| Crystal | Symmetry | Method | Maximum polar-mode LO frequency ω_LO [cm-1] |
|---|---|---|---|
| MgCo₄O₈ | C2 | ML-r2SCAN+U and HSE06 | 723 |
| SmMn(MoO3)2Cl | P-1 | ML-r2SCAN+U and HSE06 | 771 |
| Ca₄SbBr₅ | C2/m | ML-r2SCAN and r2SCAN+rVV10 | 256 |
| Na₉ZnCd₆Br₂Cl₂₁ | Cmm2 | ML-r2SCAN and r2SCAN+rVV10 | 280 |
| Sr3CaOsO6 | P1 | ML-PBEsol+U | 630 |
| PdTeBr2 | P-1 | ML-r2SCAN and r2SCAN+rVV10 | 242 |
| Na₂Sb₅ | Pnma | ML-DFT (r2SCAN) | 187 |
| ErAgMo₂O₈ | Immm | ML-DFT (r2SCAN) | 932 |
| Cs₃TiOF₅ | I4mm | ML-DFT (r2SCAN) | 830 |
| Li2TaNbO4 | P-6m2 | ML-r2SCAN+rVV10 and r2SCAN | 725 |
| CaZnAsF | P4/nmm | ML-DFT (r2SCAN) | 400 |
| Bi2(SeO4)(IrO3)2 | C2/c | ML-DFT (r2SCAN) | 822 |
| MgNiPtSe4 | Imma | ML-r2SCAN+U and HSE06 | 301 |
| Rb₃GaH₆ | P2₁/c | ML-DFT (r2SCAN) | 1536 |
| BaLaCuS3 | Pnma | ML-DFT (r2SCAN) | 307 |
| HfMo₃S₈ | P-6m2 | ML-r2SCAN+rVV10 and r2SCAN | 463 |
| CuCdO₂ | Pmmn | ML-DFT (r2SCAN) | 594 |
| USeF | C2/m | ML-DFT (r2SCAN) | 368 |
| CsK2Tl3SnBr14 | R-3 | ML-r2SCAN+rVV10 and r2SCAN | 201 |
| Cs₃CoCl₅ | I4/mcm | ML-r2SCAN+U+rVV10 and HSE06 | 326 |
| Si₉Sn₃As₁₆ | I4₁/a | ML-DFT (r2SCAN) | 442 |
| Na₃La₂Ti₆InO₁₈ | P2₁/m | ML-DFT (r2SCAN) | 896 |
| SrMn₃Si₂C₂O₁₂ | R32 | ML-r2SCAN+U and HSE06 | 1469 |
| RbEuBr₃ | P-1 | ML-r2SCAN+rVV10 and r2SCAN | 167 |